Values estimated by a neural network for materials that may not exist (not first-principles results).

ML-DFT-r2SCAN run on amorphous Fe–Ni–Sc–P (80 at.% Fe, 8 at.% Ni, 5 at.% Sc and 7 at.% P) (remark: a learned potential made the glass; the modulus is about 15% above a fully relaxed glass's) finished: Young's modulus = 135 GPa
ML-DFT-r2SCAN run on amorphous Zr–Ti–N (63 at.% Zr, 18 at.% Ti and 19 at.% N) (remark: a learned potential made the glass; the modulus is about 15% above a fully relaxed glass's) finished: Young's modulus = 109 GPa
ML-r2SCAN+rVV10 run on amorphous SiCN (atomic ratio Si:C:N = 9:87:4, ρ = 2.153 g/cm³) (remark: a learned potential made the glass) finished: Young's modulus = 217 GPa
ML-r2SCAN+rVV10 run on amorphous Ge–As–Se (30 at.% Ge, 47 at.% As and 23 at.% Se) (remark: a learned potential made the glass) finished: Young's modulus = 34 GPa
ML-r2SCAN+rVV10 run on amorphous zinc magnesium indium oxide (Mg/(Zn+Mg+In) = 0.32, In/(Zn+Mg+In) = 0.22) (remark: a learned potential made the glass) finished: Young's modulus = 104 GPa
ML-DFT-r2SCAN run on amorphous Co–Fe–B (35 at.% Co, 30 at.% Fe and 35 at.% B) (remark: a learned potential made the glass; the modulus is about 15% above a fully relaxed glass's) finished: Young's modulus = 215 GPa
ML-r2SCAN+rVV10 run on amorphous indium gallium magnesium zinc oxide (Ga/(In+Ga+Mg+Zn) = 0.12, Mg/(In+Ga+Mg+Zn) = 0.09, Zn/(In+Ga+Mg+Zn) = 0.07) (remark: a learned potential made the glass) finished: Young's modulus = 110 GPa
ML-r2SCAN+rVV10 run on amorphous Ag–Ge–S (28 at.% Ag, 35 at.% Ge and 37 at.% S) (remark: a learned potential made the glass) finished: Young's modulus = 44 GPa